Within ML-DFT (r2SCAN), the a-SiO₂/a-HfO₂ heterostructure with a ternary oxide interlayer of 50 cation% Ga and 50 cation% Lu (remark: a learned potential made the glass; this method failed a lab check; the HfO2 is largely crystalline) is found to have a threshold shift of -0.078 V. Terbium replacing copper in Cu$_2$AlBS$_4$ (#82) was studied in ML-hybrid DFT (HSE06) (remark: further charges may be stable; 4f levels left out), where its transition level above valence band (0/-1) equals 2.67 eV. a Mg₂NbSiPd₁₂(2-1-12) slab (P31m) was studied in ML-DFT (r2SCAN), where its surface energy equals 1.59 J/m2. Within ML-DFT (r2SCAN), V_Pt (q = 0) in Sc₂Pt₂La (Fdd2) (Pt-rich) is found to have a formation energy of 3.13 eV.